hexagonal La(0001) on a tetragonal NbPd₃(101) substrate, coincidence cell 2; ML-r2SCAN+rVV10 (remark: this method failed a lab check); work of interfacial separation: 3.53 J/m2
tetragonal TiAl(110) on a face-centered cubic Au(100) substrate, coincidence cell 4; ML-r2SCAN+rVV10 (remark: this method failed a lab check); work of interfacial separation: 3.47 J/m2
Pnma Ir2Si(010) on P4/mmm NbRu(111); ML-r2SCAN+rVV10 (remark: this method failed a lab check); work of interfacial separation: 5.06 J/m2
cubic Bi₄Si₃O₁₂(100) on a hexagonal CaAgP(101̄0) substrate; ML-r2SCAN+rVV10 (remark: this method failed a lab check); work of interfacial separation: 1.46 J/m2
hexagonal AlN(112̄0) on a tetragonal SrMoO₄(001) substrate; ML-r2SCAN+rVV10 (remark: this method failed a lab check); work of interfacial separation: 2.06 J/m2
Ia-3 In2O3(100) on P21/c SrBiO3(10-1); ML-r2SCAN+rVV10 (remark: this method failed a lab check); work of interfacial separation: 1.87 J/m2
bcc Cs(100) on a monoclinic Ta₂O₅(100) substrate; ML-r2SCAN+rVV10 (remark: this method failed a lab check); work of interfacial separation: 0.71 J/m2
tetragonal Ba₂ZnN₂(001) on a cubic PbTe(100) substrate; ML-r2SCAN+rVV10 (remark: this method failed a lab check); work of interfacial separation: 0.68 J/m2
Fm-3m YB12(111) on I-42d MgGeAs2(110); ML-r2SCAN+rVV10 (remark: this method failed a lab check); work of interfacial separation: 2.12 J/m2
monoclinic Zn₂V₂O₇(021) on a rhombohedral AlF₃(0001) substrate; ML-r2SCAN+rVV10 (remark: this method failed a lab check); work of interfacial separation: 1.44 J/m2
orthorhombic GeSe(100) on a rhombohedral Ba₃Nb₂O₈(011̄2) substrate, coincidence cell 3; ML-r2SCAN+rVV10 (remark: this method failed a lab check); work of interfacial separation: 0.52 J/m2
β-DyH₂(111) on an orthorhombic antiperovskite Ba₃GeO(010) substrate, coincidence cell 2; ML-r2SCAN+rVV10 (remark: this method failed a lab check); work of interfacial separation: 0.70 J/m2
hexagonal GaN(101̄0) on a hexagonal MoS₂(0001) substrate; ML-r2SCAN+rVV10 (remark: this method failed a lab check); work of interfacial separation: 0.45 J/m2
I41/amd Sn(110) on P4mm BaTiO3(100); ML-r2SCAN+rVV10 (remark: this method failed a lab check); work of interfacial separation: 0.69 J/m2
Cmcm ZrGe2(001) on R-3m RbErS2(10-14); ML-r2SCAN+rVV10 (remark: this method failed a lab check); work of interfacial separation: 0.72 J/m2
orthorhombic Pt₂Ge₃(100) on a rhombohedral Al₄C₃(0001) substrate; ML-r2SCAN+rVV10 (remark: this method failed a lab check); work of interfacial separation: 1.40 J/m2
tetragonal SnO(001) on an orthorhombic Sr₂Si(100) substrate; ML-r2SCAN+rVV10 (remark: this method failed a lab check); work of interfacial separation: 0.50 J/m2
cubic GeTe(100) on a cubic KBr(100) substrate; ML-r2SCAN+rVV10 (remark: this method failed a lab check); work of interfacial separation: 0.28 J/m2
cubic HfO₂(111) on an orthorhombic Bi₂S₃(100) substrate; ML-r2SCAN+rVV10 (remark: this method failed a lab check); work of interfacial separation: 0.47 J/m2
foordite SnNb₂O₆(100) on a cubic Si(111) substrate, coincidence cell 2; ML-r2SCAN+rVV10 (remark: this method failed a lab check); work of interfacial separation: 1.16 J/m2
Fm-3m Pt(110) on I4/mmm La2BiO2(103), fit 3; ML-r2SCAN+rVV10 (remark: this method failed a lab check); work of interfacial separation: 2.38 J/m2
hexagonal YSi₂(101̄1) on a monoclinic GaTe(201̄) substrate; ML-r2SCAN+rVV10 (remark: this method failed a lab check); work of interfacial separation: 0.34 J/m2
cubic CuI(100) on a tetragonal NiSi₃P₄(102) substrate; ML-r2SCAN+rVV10 (remark: this method failed a lab check); work of interfacial separation: 0.67 J/m2
tetragonal InGaAs₂(100) [zincblende (110)] on an orthorhombic TiSi(210) substrate, coincidence cell 4; ML-r2SCAN+rVV10 (remark: this method failed a lab check); work of interfacial separation: 1.36 J/m2
monoclinic CuAl(001) on an orthorhombic Zn₂SnO₄(001) [spinel (100)] substrate; ML-r2SCAN+rVV10 (remark: this method failed a lab check); work of interfacial separation: 2.30 J/m2
face-centered cubic Pt(111) on a cubic TiW(100) [bcc (100)] substrate; ML-r2SCAN+rVV10 (remark: this method failed a lab check); work of interfacial separation: 5.73 J/m2
tetragonal NbTe₄(100) on a rock-salt ThGe(100) substrate; ML-r2SCAN+rVV10 (remark: this method failed a lab check); work of interfacial separation: 0.93 J/m2
orthorhombic BiInO₃(010) on a pyrochlore-type La₂Zr₂O₇(110) substrate; ML-r2SCAN+rVV10 (remark: this method failed a lab check); work of interfacial separation: 1.12 J/m2
Pm-3m TmAu(100) on P42/mnm RuO2(100), fit 3; ML-r2SCAN+rVV10 (remark: this method failed a lab check); work of interfacial separation: 6.12 J/m2
orthorhombic FeSe₂(010) on a chalcopyrite CaGeN₂(001) substrate; ML-r2SCAN+rVV10 (remark: this method failed a lab check); work of interfacial separation: 1.55 J/m2
P63/mmc InGaO3(10-10) on Fm-3m ScN(100); ML-r2SCAN+rVV10 (remark: this method failed a lab check); work of interfacial separation: 1.22 J/m2
hexagonal La(0001) on a rock-salt ThGe(100) substrate; ML-r2SCAN+rVV10 (remark: this method failed a lab check); work of interfacial separation: 1.94 J/m2